1. Sm3MnGaS7 (P6_3): ML-DFT (r2SCAN) (remark: without LO-TO splitting) highest Γ-point phonon frequency 389 1/cm
2. Cr(OH)Cl2·H2O (I4_1): ML-r2SCAN+U (remark: without LO-TO splitting) highest Γ-point phonon frequency 3775 1/cm
3. Ba6Sr2In3Ag3O16 (P1): ML-DFT (r2SCAN) (remark: without LO-TO splitting) highest Γ-point phonon frequency 628 1/cm
4. SrNb6O16 (Amm2): ML-r2SCANh (remark: without LO-TO splitting) highest Γ-point phonon frequency 903 1/cm
5. CsAlTe2 (C2/c): ML-HSEsol (remark: without LO-TO splitting) highest Γ-point phonon frequency 375 1/cm
6. BaSn3O4 (P-3): ML-DFT (r2SCAN) (remark: without LO-TO splitting) highest Γ-point phonon frequency 631 1/cm
7. Cu4Ti3O8 (R32): ML-r2SCAN+U (remark: without LO-TO splitting) highest Γ-point phonon frequency 758 1/cm
8. Mg4RuO5 (I4/m): ML-DFT (r2SCAN) (remark: without LO-TO splitting) highest Γ-point phonon frequency 605 1/cm
9. K5Ta2Nb3O10H10 (I4/m): ML-DFT (r2SCAN) (remark: without LO-TO splitting) highest Γ-point phonon frequency 2372 1/cm
10. Sr6Sc2Al4O15 (Cc): ML-DFT (r2SCAN) (remark: without LO-TO splitting) highest Γ-point phonon frequency 884 1/cm
11. Ge3Te3Se7S2 (C2/c): ML-r2SCAN+rVV10 (remark: without LO-TO splitting) highest Γ-point phonon frequency 362 1/cm
12. YAlGeO5 (C2/c): ML-DFT (r2SCAN) (remark: without LO-TO splitting) highest Γ-point phonon frequency 856 1/cm